Q: What does ML-r2SCAN give for the (-111) surface of TiGeF6 [P1]?
A: The ionization potential is 8.70 eV.

Task: estimate the ML-r2SCAN result for the ClRb(110) surface [Fm3̄m].
Answer: ionization potential 6.19 eV

Q: What does ML-r2SCAN give for the (0001) surface of Be35IrO36 [P3m1]?
A: The ionization potential is 4.54 eV.

Q: What does ML-r2SCAN+U give for the Lu₂NiS₆(111) surface [P4₂/mnm]?
A: The ionization potential is 5.41 eV.

Q: What does ML-r2SCAN+U give for the CdMnO₆Se(0001) surface [P312]?
A: The ionization potential is 6.46 eV.

Q: What does ML-r2SCAN give for the (10-1) surface of Li2SiS3 [P21/m]?
A: The ionization potential is 5.78 eV.

Q: What does ML-r2SCAN give for the As₂O₅Zr(101̄) surface [P2₁/c]?
A: The ionization potential is 6.41 eV.

Task: estimate the ML-r2SCAN result for the (102) surface of K2ZnGeTe4 [I-42m].
Answer: ionization potential 4.48 eV

Q: What does ML-r2SCAN+rVV10 give for the RhS₆Sc₃(112̄0) surface [R3̄]?
A: The ionization potential is 5.77 eV.

Q: What does ML-r2SCAN give for the AlBeLaO₄(001) surface [Imma]?
A: The ionization potential is 5.57 eV.

Q: What does ML-r2SCAN+rVV10 give for the Ba₃H₄S₅(0001) surface [P3̄m1]?
A: The ionization potential is 4.84 eV.

Q: What does ML-r2SCAN give for the Hf₇MnO₃₂Zr₈(011) surface [Fmm2]?
A: The ionization potential is 6.88 eV.

Task: estimate the ML-r2SCAN result for the AsBGa₂Se₂(001) surface [I4̄m2].
Answer: ionization potential 5.17 eV

Task: estimate the ML-r2SCAN+rVV10 result for the CuK₂Sb(001) surface [Cmcm].
Answer: ionization potential 2.53 eV

Q: What does ML-r2SCAN give for the CaLi₄P₂(112̄0) surface [R3̄m]?
A: The ionization potential is 3.74 eV.

Task: estimate the ML-r2SCAN result for the NbReS₆W(301) surface [P2₁/m].
Answer: ionization potential 5.46 eV

Q: What does ML-r2SCAN give for the Ca₄F₂₃Nb₃(011) surface [Cc]?
A: The ionization potential is 9.41 eV.

Q: What does ML-r2SCAN give for the BeMg₃O₄(102) surface [I4̄2m]?
A: The ionization potential is 5.68 eV.

Task: estimate the ML-r2SCAN result for the (112) surface of MnVF6 [P-1].
Answer: ionization potential 6.59 eV

Task: estimate the ML-r2SCAN result for the Be₃MgSe₄(102) surface [I4̄2m].
Answer: ionization potential 6.31 eV

Q: What does ML-r2SCAN+U+rVV10 give for the (112) surface of Sr3Al2O6 [C2/m]?
A: The ionization potential is 4.46 eV.

Task: estimate the ML-r2SCAN result for the KO₂PaSe(001) surface [P4mm].
Answer: ionization potential 3.74 eV

Q: What does ML-r2SCAN+rVV10 give for the (100) surface of Ni2WO5 [P-1]?
A: The ionization potential is 6.23 eV.

Q: What does ML-r2SCAN+D4 give for the ClK₃Te(302) surface [Pnma]?
A: The ionization potential is 3.40 eV.

Q: What does ML-r2SCAN+U give for the O₇P₂Sn(112̄0) surface [R3̄]?
A: The ionization potential is 8.69 eV.

Task: estimate the ML-r2SCAN+rVV10 result for the CsDyHgTe₃(011̄1) surface [P3̄m1] (remark: 4f levels left out).
Answer: ionization potential 4.66 eV

Q: What does ML-r2SCAN+U+rVV10 give for the NiO₄Se(112) surface [Cmcm]?
A: The ionization potential is 8.03 eV.

Task: estimate the ML-r2SCAN+rVV10 result for the (001) surface of Co8Ge9Te7 [P1].
Answer: ionization potential 5.01 eV

Task: estimate the ML-r2SCAN+U+rVV10 result for the MnS₃Ti(0001) surface [R3̄].
Answer: ionization potential 5.51 eV

Q: What does ML-r2SCAN give for the AlN₄Sc₃(011̄8) surface [R3̄m]?
A: The ionization potential is 3.84 eV.

Q: What does ML-r2SCAN give for the MgO₂Ra(011̄1) surface [P3̄m1]?
A: The ionization potential is 3.26 eV.

Task: estimate the ML-r2SCAN+rVV10 result for the (121) surface of Ca2Si [Pnma].
Answer: ionization potential 2.94 eV